Estimated by a model fitted to DFT

Task: estimate the ML-predicted HSE06 result for Cu atom at an interstitial site, q = 0 in SiC [P63mc] (4H).
Answer: migration barrier 0.91 eV

Q: What does surrogate HSE06 give for a complex of the N-on-O substitution and C on the O sublattice at nearest-neighbour separation in hexagonal La2O3?
A: The binding energy (positive if they attract) (C_O(+4) + N_O(-1) → C_O–N_O(+3)) is 2.56 eV.

Task: estimate the ML-estimated HSE06 result for the Fe_Zr-Sc_Zr complex in monoclinic ZrO2 [P21/c] (remark: shallow levels aren't counted).
Answer: transition level for +1/0 relative to the VBM 0.63 eV

Task: estimate the surrogate r2SCAN result for Bi_i, q = +3 in Ge [Fd-3m] (diamond-cubic).
Answer: hopping barrier for long-range diffusion 1.41 eV

Q: What does surrogate HSE06 give for Li on Al's site next to Re on Al's site in α-Al2O3 (remark: shallow levels aren't counted)?
A: The location of ε(-2/-3) above the valence band edge is 7.48 eV.

Q: What does ML-estimated HSE06 give for C on O's site next to W on Hf's site in HfO2 [Pca21]?
A: The pair binding energy at total charge -6 is -0.6 eV.

Task: estimate the estimated r2SCAN result for the B_Ta-V_Ta pair in Ta (bcc).
Answer: long-range migration barrier 1.25 eV

Q: What does estimated HSE06 give for Fe on Si's site next to Si on N's site in β-Si3N4?
A: The pair binding energy for a Fermi level at mid-gap is 2 eV.

Task: estimate the ML-predicted HSE06 result for a complex of substitutional P on the Y sublattice and a N_i interstitial in bixbyite Y2O3 (remark: shallow levels aren't counted).
Answer: position of the -1/-3 level above the VBM 4.49 eV

Task: estimate the ML-r2SCAN result for Br atom at an interstitial site carrying total charge +3 in fluorite CaF2.
Answer: hopping barrier for long-range diffusion 1.97 eV

Task: estimate the estimated HSE06 result for the Zn_Si-Fe_i pair in α-quartz SiO2 [P3221].
Answer: reaction energy gain for Zn_Si(-1) + Fe_i(+1) → Zn_Si–Fe_i(0) 3.12 eV

Task: estimate the ML-estimated HSE06 result for a nearest-neighbor pair of a H interstitial and a Li atom occupying a Hf site in HfZrO4 [Pc] (an ordered alloy).
Answer: binding energy of the pair in charge state -4 0.01 eV